Within ML-r²SCAN, Rb2ZnH4 (P-4) is found to have an ionic part of the relative permittivity of 4.25. Within ML-r2SCAN+U and HSE06, BaZnNiF6 (#5) is found to have an ionic part of the relative permittivity of 5.2. Within ML-r2SCAN+U and HSE06, Al4Ni2TeWO16 (#65) is found to have an ionic part of the relative permittivity of 10.2. Fr2UCl6 (#164) was studied in ML-r2SCAN+U and HSE06, where its ionic part of the relative permittivity equals 3.88. SrCuGe2O6 (P21/c) was studied in ML-r2SCAN and HSE06, where its ionic part of the relative permittivity equals 5.9. Within ML-r²SCAN, Lu2GeS5 (#14) is found to have an ionic part of the relative permittivity of 7.4. H4C3N2O2 (P31m) was studied in ML-r²SCAN, where its ionic part of the relative permittivity equals 1.41. Within ML-PBEsol+U, BaCr2P5O16 (#146) is found to have an ionic part of the relative permittivity of 3.89.